Estimates, from a fitted model

NaYTl3Ag2F9 sample notes — ML-estimated highest Raman-active frequency should be 478 cm⁻¹.
Sr₃(NbO₄)₂ exhibits an ML-estimated maximum zone-centre phonon frequency of 810 cm⁻¹.